Output of a DFT surrogate for known or invented materials:

We ran ML-r²SCAN+rVV10 with HSE06 band edges on a film of CuAl₂(211) on cubic CdSe(110) (remark: this method failed a lab check) and found that its ΦBn is -0.17 eV.

We ran ML-DFT-HSE06 on Ba₂ZrSe₄(0 0 1) (I4/mmm, no. 139) (from the bulk band edges) and found that its ionization potential (IP) is 4.78 eV.

When Zn(SeH)₂ (P3̄m1, no. 164) is calculated with ML-r²SCAN+U+rVV10, the hole effective mass is 0.78 m0.

We ran ML-DFT-r2SCAN on LaZrNbO₆ (P312, no. 149) and found that its electronic dielectric constant is 4.42.

When Li2Ca2LaGdSe6 (Pnma) is calculated with ML-r²SCAN+rVV10, the hole effective mass is 0.89 m0.

When the Zr₃Au/AlP(001) interface is calculated with ML-r²SCAN with HSE06 band edges (remark: this method failed a lab check), the ΦBn is 0.38 eV.

When the RhBi/SiGe(001) interface is calculated with ML-r²SCAN with HSE06 band edges (remark: this method failed a lab check), the ΦBn is 0.79 eV.

We ran ML-r²SCAN+U on DyNiPtO₄(0 1 2) (P2₁/c, no. 14) and found that its electron work function is 5.28 eV.

We ran ML-DFT-r2SCAN on the point defect Vac(C)× in niobium tin carbide (Nb₂SnC) (C2/m, no. 12) (μ_C at the C-rich limit) and found that its E_form is 2.10 eV.

When Ra2Zn2P2O (C2/m) (at 300 K) is calculated with ML-DFT-r2SCAN, the κ_lat without phonon-isotope scattering is 2.35 W/m-K.

We ran ML-DFT-r2SCAN on Y4PdAu3 (Pmm2) and found that its bulk modulus B0 is 89 GPa.

When ScHf₂N (P6₃/mmc, no. 194) is calculated with ML-DFT-r2SCAN, the modulus of rigidity (G) is 80 GPa.

When Pd16Se7 (Cmcm) is calculated with ML-DFT-HSE06, the estimated E_gap is 0.00 eV.

We ran ML-r²SCAN+rVV10 on RaCaZnSb2 (Cmc21) (remark: without LO-TO splitting) and found that its highest Γ-point phonon frequency is 221 cm⁻¹.

When a film of Er(0001) on FeSe₂(010) is calculated with ML-r²SCAN+rVV10 with HSE06 band edges (remark: this method failed a lab check; 4f levels left out), the ΦBn is 1.16 eV.

When GdSc3O6 (R-3m) is calculated with ML-DFT-r2SCAN, the ε(0) is 21.5.

We ran ML-r²SCAN+rVV10 on monolayer MoTe2 on 1T-TaSe2 and found that its unrelaxed interfacial cleavage energy is 0.33 J m-2.

We ran ML-r²SCAN+rVV10 on LiScS₂ (R3m, no. 160) and found that its bulk modulus B0 is 58 GPa.

When a neutral As vacancy in SrAg3As2 (C2/m) (As-rich) is calculated with ML-DFT-r2SCAN, the E_form is 1.01 eV.

We ran ML-HSE06 with spin-orbit coupling where it matters, averaged at 300 K, over all directions on SrMg₂P₂ (P3̄m1, no. 164) and found that its HSE06 mean hole effective mass mh* is 0.62 m0.

We ran ML-DFT-r2SCAN on a dilute Ti impurity in fcc aluminum and found that its impurity solution energy relative to its pure element is -1.15 eV.

When the point defect C(Se) in aluminum selenide (Al₂Se₃) (Cc, no. 9) is calculated with ML-r²SCAN with HSE06 band edges (remark: further charges may be stable), the (1−/0) charge transition level above the VBM is 0.74 eV.

We ran ML-r²SCAN and r²SCAN+rVV10 on ScSbTe3 (R3m) and found that its ε(0) is 45.5.

We ran an ML model of a dielectric-dependent hybrid with spin–orbit coupling on the interface of PbSnO₃ with SrHf₀.₅Ti₀.₅O₃ grown on BaSnO₃(001) (remark: this method failed a lab check) and found that its valence band offset of PbSnO₃ with respect to SrHf₀.₅Ti₀.₅O₃ is 0.58 eV.